Machine-learning estimates, not calculations

Substitutional Ni on the Si sublattice paired with an extra, interstitial Cu atom in 4H-SiC was studied in ML-predicted HSE06, where its charge-conserving binding energy for Ni_Si(-2) + Cu_i(+1) → Ni_Si–Cu_i(-1) equals 1.79 eV.
Lu substituting for Hf as a nearest neighbour of an interstitial C atom in monoclinic HfO2 was studied in estimated HSE06 (remark: shallow levels aren't counted), where its location of ε(-3/-4) above the valence band edge equals 5.55 eV.
Interstitial H adjacent to a single Re atom replacing Hf in Hf0.5Zr0.5O2 in hafnia's polar orthorhombic form, with Hf and Zr in alternate (001) planes was studied in ML-HSE06 (remark: shallow levels aren't counted), where its +1/0 charge-state transition energy above the VBM equals 3.82 eV.
Within ML-estimated HSE06, the 1NN complex of the Mg_Ti substitutional defect with the Re_Ti substitutional defect in tetragonal SrTiO3 (remark: shallow levels aren't counted) is found to have a thermodynamic +1/0 level above the valence band of 2.18 eV.
A Nb atom occupying a Si site next to a Zn_Si substitution in sinoite (Si2N2O) was studied in estimated HSE06, where its binding energy (attraction positive) for Nb_Si(-1) + Zn_Si(-2) → Nb_Si–Zn_Si(-3) equals -1.11 eV.
A complex of beryllium substituting for boron and a chlorine interstitial in c-BAs was studied in ML-HSE06, where its fixed-charge binding energy (q = -1) equals 0.57 eV.
The Na_Si substitutional defect paired with interstitial K at nearest-neighbour distance in α-quartz SiO2 (P3221) was studied in surrogate HSE06, where its neutral binding energy equals 8.14 eV.
Within surrogate HSE06, Ta on La's site next to Zn on La's site in hexagonal La2O3 (P-3m1) is found to have a charge-conserving binding energy for Ta_La(+2) + Zn_La(0) → Ta_La–Zn_La(+2) of 0.49 eV.
Re on In's site next to interstitial F in zinc-blende InP was studied in estimated HSE06, where its stabilization energy of the pair in Re_In(+2) + F_i(-1) → Re_In–F_i(+1) equals 0.77 eV.
Within estimated HSE06, a C atom occupying a Be site next to a Li_Be substitution in α-BeO (remark: shallow levels aren't counted) is found to have a +1/-1 ionization level above the VBM of 5.69 eV.
The -4 state of Ba_Si + V_Si complex in silicon was studied in ML-estimated r2SCAN, where its migration barrier equals 2.62 eV.
Within surrogate HSE06, In on Ti's site next to Na on Ti's site in anatase TiO2 is found to have a binding energy associated with In_Ti(-1) + Na_Ti(0) → In_Ti–Na_Ti(-1) of 0.24 eV.
A cadmium atom occupying a scandium site next to a vacancy on the oxygen site in bixbyite Sc2O3 was studied in estimated HSE06 (remark: shallow levels aren't counted), where its ε(0/-1) − E_V equals 4.1 eV.
The Cd_Al-H_i complex in wurtzite AlN was studied in estimated HSE06, where its association energy for Cd_Al(-1) + H_i(-1) → Cd_Al–H_i(-2) equals -0.34 eV.
Within ML-estimated HSE06, B on C's site next to Cu on C's site in diamond is found to have a reaction energy gain for B_C(-1) + Cu_C(0) → B_C–Cu_C(-1) of 0.88 eV.
A complex of a vacant Cu site and a F_i interstitial in Cu2O (Pn-3m) was studied in estimated HSE06, where its binding energy when E_F lies at the valence band's top equals 1.74 eV.
Within ML-estimated HSE06, In on Zr's site next to Te on O's site in monoclinic ZrO2 is found to have a reaction energy gain for In_Zr(-1) + Te_O(+6) → In_Zr–Te_O(+5) of 1.88 eV.
Within surrogate HSE06, a complex of sodium substituting for gallium and tin at a gallium site in β-Ga2O3 is found to have a binding energy (positive if they attract) (Na_Ga(+1) + Sn_Ga(+1) → Na_Ga–Sn_Ga(+2)) of -0.04 eV.
Within ML-estimated HSE06, substitutional Cl on the O site and the Sc_Mg substitutional defect on neighbouring sites in MgO (Fm-3m) is found to have a pair binding energy for a Fermi level at mid-gap of -0.59 eV.
Within surrogate HSE06, B at an Al site next to a Ga atom occupying an Al site in α-Al2O3 is found to have a fixed-charge binding energy for B_Al(-2) + Ga_Al(0) → B_Al–Ga_Al(-2) of 0.84 eV.
Within ML-predicted HSE06, the As_La-Sr_La pair in rhombohedral perovskite LaAlO3 (remark: shallow levels aren't counted) is found to have a transition level above valence band (+1/-1) of 2.52 eV.
Within estimated r2SCAN, the Co interstitial in the -1 charge state in SiGe, ordered as zinc blende (the real alloy is random) is found to have a rate-limiting migration barrier of 0.66 eV.
Within ML-estimated HSE06, a nearest-neighbor pair of interstitial Li and interstitial F in zinc-blende AlAs (F-43m) (remark: shallow levels aren't counted) is found to have a location of ε(+2/0) above the valence band edge of 0.19 eV.
A complex of an Al_Sn substitution and a Cr atom at an interstitial site in litharge-type SnO was studied in surrogate HSE06, where its charge-neutral pair binding energy equals 1.27 eV.